# Estimates from a network trained on simulations (not simulated directly)

With ML-r²SCAN, we obtain for the (001) surface of Nb4WFe4 (I4/m) a surface energy of 2.5 J/m².